Q: What does ML-r²SCAN+rVV10 with HSE06 band edges give for Fm-3m Ag(110) on Cmcm KCuO2(010) (remark: this method failed a lab check)?
A: The Schottky barrier height for electrons is 0.62 eV.

Q: What does ML-r²SCAN+rVV10 with HSE06 band edges give for a TiAlN2(001) [rock salt (100)] contact on BaSi2O5(100) (remark: this method failed a lab check)?
A: The Schottky barrier height for electrons is 0.50 eV.

Q: What does ML-r²SCAN+rVV10 with HSE06 band edges give for a NiAs(10-10) contact on AlNbO4(110) (remark: this method failed a lab check)?
A: The Schottky barrier height for electrons is 1.66 eV.

Q: What does ML-r²SCAN+rVV10 with HSE06 band edges give for Im-3m K(100) on P-31m PbSb2O6(11-20) (remark: this method failed a lab check)?
A: The Schottky barrier height for electrons is 0.52 eV.

Q: What does ML-r²SCAN+rVV10 with HSE06 band edges give for a TiC(100) contact on InN(0001)B, coincidence cell 2 (remark: this method failed a lab check)?
A: The Schottky barrier height for electrons is -0.64 eV.

Task: estimate the ML-r²SCAN+rVV10 with HSE06 band edges result for a WSi2(101) contact on ScBO3(10-11) (remark: this method failed a lab check).
Answer: Schottky barrier height for electrons 2.07 eV

Q: What does ML-r²SCAN+rVV10 with HSE06 band edges give for a Ti3AlN(110) contact on triclinic HfZrO4(110) [baddeleyite (110)] (remark: this method failed a lab check)?
A: The Schottky barrier height for electrons is 0.92 eV.

Task: estimate the ML-r²SCAN+rVV10 with HSE06 band edges result for Fd-3m LaRh2(100) on Fm-3m KF(100) (remark: this method failed a lab check).
Answer: Schottky barrier height for electrons 1.43 eV

Task: estimate the ML-r²SCAN+rVV10 with HSE06 band edges result for a CuAl(10-1) contact on cubic BN(100), coincidence cell 2 (remark: this method failed a lab check).
Answer: Schottky barrier height for electrons 3.02 eV

Task: estimate the ML-r²SCAN+rVV10 with HSE06 band edges result for P63/mmc Tc(0001) on R-3m Sr3V2O8(0001) (remark: this method failed a lab check).
Answer: Schottky barrier height for electrons 0.82 eV

Q: What does ML-r²SCAN+rVV10 with HSE06 band edges give for a ScTe(10-10) contact on Ag2BaSnSe4(010) (remark: this method failed a lab check)?
A: The Schottky barrier height for electrons is 0.18 eV.

Task: estimate the ML-r²SCAN+rVV10 with HSE06 band edges result for a Hf(10-11) contact on LiF(100) (remark: this method failed a lab check).
Answer: Schottky barrier height for electrons 4.39 eV

Q: What does ML-r²SCAN+rVV10 with HSE06 band edges give for P63/mmc Ru(10-10) on P3121 BaMgO2(10-10) (remark: this method failed a lab check)?
A: The Schottky barrier height for electrons is 2.03 eV.

Q: What does ML-r²SCAN+rVV10 with HSE06 band edges give for a Tm(0001) contact on AlInN2(010) [wurtzite (10-10)] (remark: this method failed a lab check; 4f levels left out)?
A: The Schottky barrier height for electrons is 0.43 eV.

Q: What does ML-r²SCAN+rVV10 with HSE06 band edges give for an Ag(100) contact on SnO2(100) (remark: this method failed a lab check)?
A: The Schottky barrier height for electrons is -0.38 eV.

Task: estimate the ML-r²SCAN+rVV10 with HSE06 band edges result for a HfTe3(001) contact on SrMg2N2(0001) (remark: this method failed a lab check).
Answer: Schottky barrier height for electrons 2.53 eV